## SbNbRh$_{6}$ (space group P-6m2, #187)
ML-r²SCAN results
absorptive part of the interband relative permittivity at 0.5 eV: 49

## CaMg$_{2}$Sn$_{9}$ (space group P4/mmm, #123)
ML-r²SCAN results
absorptive part of the interband relative permittivity at 0.5 eV: 219

## Sr9Ga5SnPb12 (space group Immm)
ML-r²SCAN results
absorptive part of the interband relative permittivity at 0.5 eV: 51

## TiCoIr$_{2}$Os$_{2}$ (space group Amm2, #38)
ML-r²SCAN results
absorptive part of the interband relative permittivity at 0.5 eV: 88